Properties predicted by machine learning for real and hypothetical materials (not simulated directly).

At the ML-r2SCAN+rVV10 level, Tl2TeS3 (space group Pnma) shows a formation energy of -0.28 eV/atom.

According to ML-r2SCAN+D3, non-crystalline Ge16Se53Si24Te7 (remark: a learned potential made the glass) has an estimated gap without tail states of 1.83 eV.

At the ML-r²SCAN level, a Hf5Ge3 contact to ZnTe (001) shows an interface energy of 0.59 J/m².

At the ML-r²SCAN level, the Pt3Sc–amorphous HfSiO4 interface (remark: a learned potential made the glass) shows a unrelaxed work of separation of 1.54 J/m².

According to ML-GW (G0W0 from HSE06), ZrMgLi2Si2 (space group P-4m2) has an estimated band gap of 0.43 eV.

According to ML-r2SCAN+rVV10, non-crystalline Ga0.53Al0.33Hf0.1Si0.04O1.57 (remark: a learned potential made the glass) has a density of 5.02 g/cm³.

According to ML-r2SCAN+rVV10, NpY3K3S8 (space group R-3m) has a mean lattice thermal conductivity with one isotope of each element at 300 K by the Boltzmann equation in r2SCAN of 3.17 W/(m K).

According to ML-r2SCAN+rVV10, AuAl2 (111)/1L-PtSe2 has a unrelaxed work of separation of 0.91 J/m².